Estimated by a model fitted to DFT

1. β-Si3N4, 1NN complex of one Lu atom in place of a host Si atom with the Si monovacancy: ML-HSE06 binding energy with the Fermi level at mid-gap 0.27 eV
2. α-Al2O3, substitutional Se on the O site paired with the Zr_Al substitutional defect at nearest-neighbour distance: estimated HSE06 complex binding energy, Se_O(0) + Zr_Al(+1) → Se_O–Zr_Al(+1) 0.21 eV
3. monoclinic HfO2, substitutional La on the Hf site and O occupying one Hf site side by side: surrogate HSE06 fixed-charge binding energy for La_Hf(-1) + O_Hf(+2) → La_Hf–O_Hf(+1) 1.49 eV
4. alpha-quartz SiO2, Ga_O substitution next to P in place of one Si atom: ML-HSE06 equilibrium binding energy at the conduction band's bottom 1.18 eV
5. zinc-blende GaAs (F-43m), Hf_Ga-Cl_i complex: ML-estimated HSE06 binding energy when E_F lies at mid-gap 0.6 eV
6. bulk 2H-MoS2, Hf on Mo's site next to Y on Mo's site: ML-estimated HSE06 energy gain upon Hf_Mo(-1) + Y_Mo(-1) → Hf_Mo–Y_Mo(-2) -0.06 eV
7. bixbyite In2O3, interstitial Cr next to interstitial F: ML-estimated HSE06 binding energy (positive if they attract) (Fermi level at the host's own trapped hole's level) 0.3 eV
8. bixbyite Y2O3, substitutional Ba on the Y site and Na on the Y sublattice on neighbouring sites: ML-estimated HSE06 binding energy (positive if they attract) (between neutral defects) 1.1 eV
9. silicon, Al on Si's site next to interstitial Na: ML-predicted HSE06 energy lowering upon pairing, Al_Si(-1) + Na_i(+1) → Al_Si–Na_i(0) 0.57 eV
10. 4H-SiC, substitutional Al on the Si sublattice next to a Cr atom at an interstitial site: ML-predicted HSE06 binding energy with the Fermi level at mid-gap 0.86 eV
11. β-Ga2O3, nearest-neighbour pair of C substituting for O and one Lu atom in place of a host Ga atom: estimated HSE06 binding energy associated with C_O(0) + Lu_Ga(0) → C_O–Lu_Ga(0) -0.68 eV
12. InGaZnO4 (P2/m), Ca-on-Zn substitution next to the Al_In substitutional defect, an ordered alloy: ML-predicted HSE06 binding energy for E_F pinned at mid-gap 0.13 eV
13. cubic Sc2O3 (Ia-3), complex of a Cd atom occupying a Sc site and Mg replacing a Sc atom: estimated HSE06 binding energy, neutral complex from neutral partners 0.69 eV
14. wurtzite AlN (P63mc), S_N-Li_i complex: estimated HSE06 binding energy (positive if they attract) (S_N(+1) + Li_i(+1) → S_N–Li_i(+2)) -0.5 eV
15. HfZrO4 (Pc), 1NN complex of Si on the Hf sublattice with Ag occupying one Zr site, an ordered alloy: ML-predicted HSE06 binding energy (positive if they attract) (Ag_Zr(-1) + Si_Hf(0) → Ag_Zr–Si_Hf(-1)) 0.97 eV
16. wurtzite GaN (P63mc), La on the Ga sublattice as a nearest neighbour of Sb on the Ga sublattice: ML-predicted HSE06 pair binding energy (La_Ga(0) + Sb_Ga(+2) + e⁻ → La_Ga–Sb_Ga(+1)) 0.06 eV
17. quartz-type GeO2, one Fe atom in place of a host Ge atom immediately neighbouring a single Ta atom replacing Ge: ML-estimated HSE06 complex binding energy for total charge +2 -0.27 eV
18. bulk 2H-WSe2, first-neighbour pair formed by one Be atom in an interstitial position and Nb on the W sublattice: ML-estimated HSE06 neutral binding energy 1.69 eV
19. baddeleyite (ZrO2), complex of a single Ta atom replacing Zr and one Ti atom in place of a host Zr atom at nearest-neighbour separation: ML-predicted HSE06 Fermi-level-dependent binding energy at the conduction band's bottom 0.06 eV
20. 3C-GaP, Sb on Ga's site next to Ti on Ga's site: ML-predicted HSE06 binding energy (positive if they attract) (Sb_Ga(0) + Ti_Ga(-1) → Sb_Ga–Ti_Ga(-1)) 0.23 eV
21. zircon-type ZrSiO4, Zr vacancy beside a Hf_Zr substitution: ML-HSE06 binding energy at E_F = mid-gap 0.11 eV
22. diamond, complex of a nitrogen atom occupying a carbon site and interstitial fluorine: estimated HSE06 charge-neutral pair binding energy 5.68 eV
23. cubic CeO2, nearest-neighbour configuration of Sn on the Ce sublattice and La at a site normally held by Ce: ML-predicted HSE06 binding energy (positive if they attract) (La_Ce(-1) + Sn_Ce(0) → La_Ce–Sn_Ce(-1)) 0.25 eV